Machine-learning estimates, not calculations

Crystal  Method  Work of interfacial separation [J/m²]
Pnma CoB(001) on P-6m2 TaN(10-11)  estimated r2SCAN+rVV10  4.6